Estimates, from a fitted model

For each compound: ML-estimated Debye temperature [K]; ML-estimated room-temperature thermal conductivity [W/m·K]; ML-estimated volume per atom [Å³]; ML-estimated formation enthalpy [eV/atom]; ML-estimated bulk modulus [GPa]
Lu2AlGa8, 260, 26.1, 18.52, -0.40, 77
ErIrO6Sr2, 400, 2.60, 13.56, -2.66, 160
ScFe4Sb12 (space group Im-3), 310, 1.71, 21.8, -0.19, 90
K2Rb6Nb6Sn6O9, 250, 2.25, 21.3, -1.51, 56
YBiTe, 210, 14.6, 29.1, -1.16, 64
Rh2S3C, 350, 9.2, 16.06, -0.26, 100
Nb0.49Ta0.51, 260, 53, 18.05, -0.05, 180
Li4CeSiO5, 580, 2.76, 10.42, -2.89, 90
Cu2Cr3As3, 300, 3.51, 14.97, -0.20, 100
Nb0.91Ni0.09, 300, 25.5, 17.43, -0.05, 190
Fe2PbSe3, 180, 1.60, 22.5, -0.41, 36
Ga0.5Ru1.5As, 340, 6.6, 14.55, -0.35, 190
NbSeO (space group P63/mmc), 260, 4.83, 17.35, -1.81, 60
Fe0.4Co0.6, 460, 126, 11.59, -0.10, 180
LiNi2Ge, 350, 53, 11.26, -0.40, 140
YAuSb2, 200, 20.0, 23.6, -0.74, 79